Machine-learning estimates for materials that may not exist (not first-principles results).

According to ML-HSE06 hybrid DFT, Tm2Zr2O7 (P41212) (remark: 4f levels left out) has a predicted E_gap of 5.81 eV.
According to ML-r2SCAN+rVV10, non-crystalline Y0.92Si0.08O1.54 (remark: a learned potential made the glass) has an E of 110 GPa.
According to an ML model of the study of adsorption in HSE06 (starting from r2SCAN's structures), the Ti2ZnN(010) surface (Cmcm) has an adsorption energy E_ads of H at the HSE06 level of -0.71 eV.
At the ML-r2SCAN+rVV10 level, the Ag2Te(0001) surface (P-3m1) shows an E_surf of 0.34 J m⁻².
At the ML-r2SCAN+rVV10 level, SrTiO3(110) on top of SnO2(100) (remark: this method failed a lab check) shows a work per unit area to separate the interface into two free surfaces of 1.63 J m⁻².
At the ML-r2SCAN+rVV10 level, Fm-3m Th(100) on Pnma GeS(100) (remark: this method failed a lab check) shows a work per unit area to separate the interface into two free surfaces of 2.23 J m⁻².
According to ML-r2SCAN meta-GGA, Pt3MgC (Cmcm) has an elastic shear modulus of 55 GPa.
At the ML-r2SCAN meta-GGA level, a Zr/ZnTe(001) stack shows a specific interfacial energy of -0.31 J m⁻².
According to ML-r2SCAN+rVV10 with HSE06 band edges, NiTe2(0001)/monoclinic HfZrO4(001) [ferroelectric hafnia (100)] (remark: this method failed a lab check) has an n-type barrier height of 1.99 eV.
According to ML-r2SCAN+rVV10, a-(SiO2)0.647(Y2O3)0.156(CaO)0.197 (remark: a learned potential made the glass) has a mass per unit volume of 3.35 g/cm³.
At the ML-r2SCAN+rVV10 with HSE06 band edges level, N at the Tl position in orthorhombic BaSc4Tl4Ge3Te8Au2 (F222, #22) (remark: further charges may be stable) shows an acceptor ionization energy (0/-1) of 0.21 eV.
At the ML-r2SCAN meta-GGA level, the Ge_Pt + Pt_Ge antisite pair in Pt7GaGe2 (I4/mmm) (charge: 0) shows a ΔE for site exchange of a nearby atom pair of 1.80 eV.
At the ML-r2SCAN+rVV10 level, Pd(001) on B-ended ZrB2(0001) (aluminium diboride structure) (remark: this method failed a lab check) shows a reversible work per unit area to separate the interface into two free surfaces of 4.92 J m⁻².
At the ML model of a dielectric-dependent hybrid+SOC level, the BaTiO3/KSb0.25Ta0.75O3 interface, (001) orientation, at the in-plane lattice constant of KNb0.25Sb0.75O3 (remark: this method failed a lab check) shows a band offset VBM(BaTiO3) − VBM(KTa0.75Sb0.25O3) of 0.65 eV.
According to ML-r2SCAN meta-GGA, YNi2Zn (R-3m) has a K_0 of 112 GPa.
At the ML-r2SCAN+U level, Be4NiO5 (Cmc21) shows a predicted E_gap of 2.74 eV.